Surrogate-model predictions for possibly hypothetical materials:

[ML-DFT (r2SCAN)] magnesium beryllium niobium nitride (Mg3BeNb20N24) (R3m), (11-20)-oriented surface: surface energy = 2.36 J m-2
[ML-DFT (r2SCAN)] niobium oxide (Nb2O5) (Pnma): optical dielectric constant calculated with r2SCAN = 4.60
[ML-r2SCAN+rVV10] Si13H30C12N12O9 (P63/mmc): estimated E_gap = 4.36 eV
[ML-DFT (r2SCAN)] magnesium nickel oxide (MgNiO2) (R-3m), (01-12)-oriented surface: ionisation energy = 5.03 eV
[ML-DFT (r2SCAN)] gallium germanide (Ga2Ge) (Amm2) (remark: without LO-TO splitting): highest-frequency Γ mode without LO–TO splitting = 225 cm⁻¹
[ML-r2SCAN+rVV10 with HSE06 band edges] magnesium zinc telluride (MgZnTe2) (R3m), Cr-for-Mg substitution (remark: further charges may be stable): (0/−) CTL above the VBM = 1.62 eV
[ML-DFT (r2SCAN)] Y-Ru-Au-Zn compound YRuAuZn (R3m): estimated E_gap = 0.00 eV
[ML-hybrid DFT (HSE06)] Mn2CO4 (Pnma): high-frequency dielectric constant ε_∞ = 3.30